Estimates, from a fitted model

# ML-estimated volume per atom [Å³ per atom]; ML-estimated formation enthalpy per atom [eV per atom]; ML-estimated melting point [K]; ML-estimated elastic modulus [GPa]
Cl2K2O4P2Sr: 20.3 -2.45 946 35.7
BrCuSbTe2: 29.0 -0.28 722 35.1
Yb2TiCuO6: 11.30 -3.04 2113 195
EuNaO9Si3Sr: 13.32 -3.22 1645 112
BSbC48I40: 26.6 0.33 645 14.1
P21/c Sm2ZrMnS6: 21.5 -1.93 1659 85
Br4HgRb2: 37.5 -1.43 648 12.0
Hg3Pb2S2: 26.0 -0.27 689 27.2
KLu7Se23Ta3Tl9: 27.5 -1.24 1338 48.8
Ca4Ge45Rb7: 24.3 -0.16 846 61
AuGe2Sr2: 25.9 -0.67 1411 79
Dy2Fe3Ge5: 16.42 -0.51 1419 141
Co3Mg3O10Sm2 (#11): 10.72 -2.58 1859 199
NaPd3Si: 15.78 -0.55 1274 109
O5Ti2V: 10.48 -3.04 2008 202
H5C5Cl3O3F: 12.94 -0.50 319 13.4